# Values estimated by a neural network for possibly hypothetical materials

Calculations on 1L SnO supported on Sb(0001) with ML-r²SCAN+rVV10 with HSE06 band edges (remark: this method failed a lab check) yield an electron barrier of 1.9 eV.
With ML-HSE06, we obtain for cubic Zr(CN2)2 [Pn-3m, No. 224] a predicted band gap of 3.7 eV.
With ML-r²SCAN with HSE06's shift, we obtain for amorphous 48.6ZrO2–21TiO2–10.5Ta2O5–19.9SiO2 (mol%) (remark: a learned potential made the glass; this method failed a lab check) a predicted Tauc gap of 4.5 eV.
Calculations on the AlSb0.875As0.125–InP0.75As0.25 heterointerface, pseudomorphic on InAs(110) with ML-HSE06 with spin–orbit coupling (remark: this method failed a lab check) yield a hole barrier from the first layer into the second of 0.4 eV.
Calculations on Bi2Se3(0001) (R-3m) covered by SiO2(100) (P41212) with ML-r²SCAN+rVV10 with HSE06 band edges yield a valence offset (film less substrate) of -2.9 eV.
Calculations on tetragonal SrMnNiY2 [I-4m2, No. 119] with ML-r2SCAN yield a bulk modulus of 38 GPa.
With ML-r²SCAN+rVV10, we obtain for BaSnO3(100) (Pm-3m) covered by HfSi(210) (Pnma) (remark: this method failed a lab check) a work of separation of 2.3 J/m².
Calculations on amorphous 79.1HfO2–9.9Al2O3–11ZrO2 (mol%) with ML-r²SCAN with HSE06's shift (remark: a learned potential made the glass; this method failed a lab check) yield a predicted Tauc gap of 5.4 eV.